Surrogate-model predictions

ML-estimated r2SCAN+rVV10 run on Pt2Ge (10-10)/Hf3Si2 (110) interface finished: work of separation = 5 J/m²
ML-estimated r2SCAN+rVV10 run on P63/mmc NiAs(10-10) on Pm-3m BaSnO3(110) (remark: this method failed a lab check: work of separation) finished: work of separation = 1.1 J/m²
ML-estimated r2SCAN+rVV10 run on Fd-3m LaRu2(110) on P-3m1 MgBe2N2(10-11) (remark: this method failed a lab check: work of separation) finished: work of separation = 1.7 J/m²
ML-estimated r2SCAN+rVV10 run on ScSe (100)/ZrTe (11-20) interface finished: work of separation = 1.1 J/m²
ML-estimated r2SCAN+rVV10 run on V3Si (100)/Er (0001) interface finished: work of separation = 3.3 J/m²
ML-estimated r2SCAN+rVV10 run on ZrB12 (100)/Hf3Te2 (001) interface finished: work of separation = 0.7 J/m²
ML-estimated r2SCAN+rVV10 run on P63mc CdBr2(0001) [4H polytype] on F-43m BAs(111)A finished: work of separation = 0.3 J/m²
ML-estimated r2SCAN+rVV10 run on PtS (101)/RbTbSe2 (0001) interface finished: work of separation = 0.4 J/m²
ML-estimated r2SCAN+rVV10 run on Pd7Se4 (110)/LiO (0001) interface (remark: this method failed a lab check: work of separation) finished: work of separation = 1.1 J/m²
ML-estimated r2SCAN+rVV10 run on Y2C (0001)/Sn (110) interface finished: work of separation = 2.4 J/m²
ML-estimated r2SCAN+rVV10 run on Fm-3m Rb2PtCl6(100) on I4/mmm Ca4Bi2O(001) finished: work of separation = 0.3 J/m²
ML-estimated r2SCAN+rVV10 run on Sc2Si2O7 (110)/GaSe (0001) [P6_3/mmc] interface finished: work of separation = 0.3 J/m²
ML-estimated r2SCAN+rVV10 run on AgMg(110) on HfGeO4(112) (scheelite structure) (remark: this method failed a lab check: a work of adhesion's change between two substrates) finished: work of separation = 1.9 J/m²
ML-estimated r2SCAN+rVV10 run on Nb3Se4 (10-10)/SiO2 (100) [P4_12_12] interface (remark: this method failed a lab check: work of separation) finished: work of separation = 1.8 J/m²
ML-estimated r2SCAN+rVV10 run on Cu6Sn5 (110)/NbGe2 (0001) interface finished: work of separation = 2.3 J/m²
ML-estimated r2SCAN+rVV10 run on Y-terminated YB2 (0001) covered by Ca (001) (remark: this method has passed no lab check, and failed one on pairs that react) finished: work of separation = 1.3 J/m²
ML-estimated r2SCAN+rVV10 run on Cu3Au (111)/NbSe2 (0001) interface finished: work of separation = 1.3 J/m²
ML-estimated r2SCAN+rVV10 run on Sr(111) on TaN(11−20) (ε-TaN structure) (remark: this method has passed no lab check, and failed one on pairs that react) finished: work of separation = 1.9 J/m²
ML-estimated r2SCAN+rVV10 run on LaYO3 (100)/Ag2O (110) interface finished: work of separation = 1.4 J/m²
ML-estimated r2SCAN+rVV10 run on P21/c Co2Al9(001) on Pm-3m FeCo(110) finished: work of separation = 3.9 J/m²
ML-estimated r2SCAN+rVV10 run on MgF2 (110)/CdGeAs2 (101) interface finished: work of separation = 0.4 J/m²
ML-estimated r2SCAN+rVV10 run on PtCoO2 (01-12)/Ni (100) interface finished: work of separation = 3.2 J/m²
ML-estimated r2SCAN+rVV10 run on YSi (010)/FeB (110) interface finished: work of separation = 2.5 J/m²
ML-estimated r2SCAN+rVV10 run on PtSn (10-10)/Sn (110) interface finished: work of separation = 1.5 J/m²
ML-estimated r2SCAN+rVV10 run on Y3Ge5 (010)/Pd2Ge (10-10) interface finished: work of separation = 2.5 J/m²
ML-estimated r2SCAN+rVV10 run on I4/mcm CoSn2(110) on I4/mmm WSi2(001) finished: work of separation = 2.2 J/m²
ML-estimated r2SCAN+rVV10 run on TiSi (110)/MgAg (110) interface finished: work of separation = 1.8 J/m²
ML-estimated r2SCAN+rVV10 run on IrO2 (110) covered by Na (110) (remark: this method has passed no lab check, and failed one on pairs that react) finished: work of separation = 2.2 J/m²
ML-estimated r2SCAN+rVV10 run on GaP (111)B/ZrS2 (0001) interface finished: work of separation = 0.5 J/m²
ML-estimated r2SCAN+rVV10 run on NdB6 (111)/Ta2C (01-11) interface finished: work of separation = 2.8 J/m²
ML-estimated r2SCAN+rVV10 run on LaRh2 (110)/Ti2N (110) interface finished: work of separation = 4.2 J/m²
ML-estimated r2SCAN+rVV10 run on Fm-3m Rh2P(110) on Pm-3m LaCd(111) finished: work of separation = 3.1 J/m²